1. amorphous 64.2Al₂O₃–11.9La₂O₃–16.5HfO₂–7.3Nb₂O₅ (mol%): ML-r2SCAN+rVV10 (remark: a learned potential made the glass) formation energy -3.33 eV/atom